Ba₂IInO₃ [P4/nmm], at 300 K / ML-r2SCAN+rVV10 / isotopically pure lattice thermal conductivity 2.11 W/m-K
LiIn5Se8 [P-42m] / ML-r2SCAN+rVV10 / average LTC at 300 K excluding isotope scattering, from r2SCAN Boltzmann transport calculations 3.5 W/m-K
FNaSrTe [P4/nmm] / ML-r2SCAN+rVV10 / average LTC at 300 K excluding isotope scattering, from r2SCAN Boltzmann transport calculations 2.58 W/m-K
ErGe₂LaO₇ [P4̄2m], at 300 K / ML-r2SCAN meta-GGA / isotopically pure lattice thermal conductivity 3.5 W/m-K
CoSnNbO6 [P21212], at 300 K / ML-r2SCAN+U / isotopically pure lattice thermal conductivity 10.8 W/m-K
AlNb₈O₃₂Y₇ [P1], temperature: 300 / ML-r2SCAN meta-GGA / average LTC at 300 K excluding isotope scattering, from r2SCAN Boltzmann transport calculations 3.07 W/m-K
HfMgO₆Rh₂ [R3], at 300 K / ML-r2SCAN meta-GGA / isotopically pure lattice thermal conductivity 16.7 W/m-K
O₄RaZn₃ [Cm] / ML-r2SCAN+rVV10 / average LTC at 300 K excluding isotope scattering, from r2SCAN Boltzmann transport calculations 3.3 W/m-K
clinopyroxene CoGe₂O₆Sr, at 300 K / ML-r2SCAN+U / isotopically pure lattice thermal conductivity 5.3 W/m-K
BeCd₃S₄ [I4̄2m], temperature: 300 / ML-r2SCAN meta-GGA / average LTC at 300 K excluding isotope scattering, from r2SCAN Boltzmann transport calculations 7.1 W/m-K
BiKNb₂O₇ [Pmc2₁], at 300 K / ML-r2SCAN meta-GGA / isotopically pure lattice thermal conductivity 1.85 W/m-K
LiNbFe12Si3O27 [P222] / ML-r2SCAN meta-GGA / average LTC at 300 K excluding isotope scattering, from r2SCAN Boltzmann transport calculations 5.2 W/m-K
Ca4Al3SiN7 [C2/c] / ML-r2SCAN meta-GGA / average LTC at 300 K excluding isotope scattering, from r2SCAN Boltzmann transport calculations 4.9 W/m-K
H₆PSi₃ [I2₁3], temperature: 300 / ML-r2SCAN meta-GGA / average LTC at 300 K excluding isotope scattering, from r2SCAN Boltzmann transport calculations 1.46 W/m-K
Ba2ZrS4 [P21/m], at 300 K / ML-r2SCAN meta-GGA / isotopically pure lattice thermal conductivity 0.89 W/m-K
La₂O₁₂ScTa₃ [Fmm2], at 300 K / ML-r2SCAN meta-GGA / isotopically pure lattice thermal conductivity 2.36 W/m-K